Surrogate-model predictions

diamond cubic Si, Cu–Te defect pair (Cu_i–Te_Si) / surrogate DFT-HSE06 / Eb (positive means attraction) for Te_Si⁰ + Cu_i⁺¹ -> (Te_Si–Cu_i)⁺¹: 0.59 eV
4H-SiC (P63mc), Se on C's site next to Si on C's site / surrogate DFT-HSE06 / Eb (positive means attraction) for neutral pair from neutral constituents: -0.02 eV
HfO2 (Pca21, orthorhombic), N–In defect pair (N_O–In_Hf) / ML-predicted DFT-HSE06 / Eb (positive means attraction) for In_Hf⁻¹ + N_O⁻¹ -> (In_Hf–N_O)⁻²: -0.18 eV
Si2N2O (Cmc21, orthorhombic), H–C defect pair (H_i–C_i) / estimated DFT-HSE06 / Eb (positive means attraction) for C_i⁻¹ + H_i⁺¹ -> (C_i–H_i)⁰: 3.02 eV